Estimates from a network trained on simulations for materials that may not exist:

ML-r2SCAN+rVV10 run on (10-2)-oriented Au3Sc(NO2)4(NO3)16 surface (P-1) finished: IP = 8.01 eV
an ML model of a learned potential run on melt-quenched amorphous Si34Al1.8O51.4N12.8 finished: mass density ρm = 2.43 g/cm³
ML-r2SCAN meta-GGA run on (101)-oriented Y8RhGa2 surface (C2/m) finished: vacuum work function = 3.12 eV
ML-r2SCAN+rVV10 run on Ga2SbTe3 (Immm) finished: incompressibility = 49.7 GPa
ML-r2SCAN meta-GGA run on BaSiC (P2) finished: shear elastic modulus = 23.8 GPa
ML-r2SCAN meta-GGA run on (211)-oriented IrHgIn3 surface (Pm-3m) finished: meta-GGA (r2SCAN) adsorption energy for *C = 3.13 eV
ML-r2SCAN meta-GGA run on Y3Fe2Si3 (Cm), (110) surface finished: vacuum work function = 2.93 eV
ML-r2SCAN+rVV10 with HSE06 band edges run on rhombohedral LiRhO2(10-14)/triclinic HfZrO4(001) [baddeleyite (001)], fit 2 finished: VBO (film − the substrate) = 1.79 eV